Estimates from a network trained on simulations (not first-principles results):

Calculations on a dilute Y dopant in W with ML-DFT (r2SCAN) yield a solution energy relative to the elemental solute of 2.49 eV.

With ML-r2SCAN+rVV10, we obtain for a dilute Mn dopant in C (space group R3̄m) a solution energy relative to the elemental solute of 4.73 eV.

With ML-DFT (r2SCAN), we obtain for a dilute Au dopant in Pt a solution energy relative to the elemental solute of 0.22 eV.

Calculations on a dilute Ru dopant in Sn (space group I4₁/amd) with ML-DFT (r2SCAN) yield a solution energy relative to the elemental solute of 0.96 eV.